- KIrSe2 (space group P-3m1, No. 164), cobalt-on-iridium substitution: ML-r2SCAN with HSE06 band edges (remark: further charges may be stable) transition level ε(1-/0) measured from the VBM 0.80 eV
- P6/mmm NbB2(0001) on Cm InGa3N4(010) [wurtzite (11-20)]: ML-r2SCAN+rVV10 (remark: this method failed a lab check) W_sep 3.47 J/m2
- ZnSn5(PO4)6 (space group R3, No. 146), tin vacancy (V_Sn) diffusion, ion charge: -1, path: the easiest: ML-r2SCAN on a learned potential's paths migration barrier 1.86 eV
- PuS3 (space group P21/m), (001) surface: ML-r2SCAN+rVV10 E_surf 0.19 J/m2
- Mg3Al6Se4S8 (space group P1): ML-HSEsol high-frequency dielectric constant 4.44
- glassy B0.33Nb0.27Y0.21Si0.19O1.865: ML-r2SCAN with HSE06's shift (remark: a learned potential made the glass; this method failed a lab check) estimated Eg (Tauc) 4.62 eV
- TiSi2(021) (Cmcm)/cubic RbCl(100) interface: ML-r2SCAN+rVV10 (remark: this method failed a lab check) W_sep 0.23 J/m2
- Rb3GdV2O8 (space group P-3m1, No. 164), neutral oxygen vacancy, O-rich: ML-DFT (r2SCAN) formation energy E_f 5.45 eV
- KSbI4 (space group P2/c), (021) surface: ML-r2SCAN+rVV10 E_surf 0.17 J/m2
- melt-quenched amorphous Al66Cu20Ta14: ML-DFT (r2SCAN) (remark: a learned potential made the glass) mass per unit volume 6.14 g/cm3
- Dy2W3O12 (space group Ama2, No. 40): ML-r2SCAN+U hole effective mass mh* 9.8 mₑ
- Cd3P4O12I2 (01-2) (space group P-1, No. 2): ML-r2SCAN+rVV10 ionization energy 7.07 eV
- Rh5AgIn6 (10-11) (space group P-3m1, No. 164): ML-r2SCAN+rVV10 work function 4.43 eV
- Y3CoSi2 (space group C2/c, No. 15): ML-DFT (r2SCAN) heat of formation -0.66 eV/atom
- BaTa2O3(PO4)2 (space group R-3m, No. 166), oxygen vacancy (V_O) diffusion, ion charge: 2, path: the easiest: ML-r2SCAN on a learned potential's paths migration barrier 0.78 eV
- ordered MnSi0.5Sn0.5 (space group F-43m, No. 216): ML-DFT (r2SCAN) heat of formation 0.10 eV/atom
- SrRuAgP (space group I4mm): ML-DFT (r2SCAN) B0 68 GPa
- MgCu2HgP4O14 (space group P1, No. 1), copper on the mercury site: ML-r2SCAN with HSE06 band edges (remark: further charges may be stable) transition level ε(1-/0) measured from the VBM 3.04 eV
- In4LaFe5 (110) (space group P4/mmm, No. 123): ML-DFT (r2SCAN) work function 3.80 eV
- cubic GaAs(111)A/columbite CaNb2O6(100) interface: ML-r2SCAN+rVV10 (remark: this method failed a lab check) W_sep 1.09 J/m2
- Hf2Nb20TcMo (100) (space group Pmm2, No. 25): ML-DFT (r2SCAN) work function 4.53 eV
- L10 NbIr(101)/NaYSe2(110) (I-42d) interface: ML-r2SCAN+rVV10 (remark: this method failed a lab check) W_sep 1.44 J/m2
- monolayer SnO on HfTe2: ML-r2SCAN+rVV10 work per unit area to rigidly separate the interface 0.20 J/m2
- CaLaAlMoN4 (space group P21, No. 4): ML-hybrid DFT (HSE06) heat of formation -1.06 eV/atom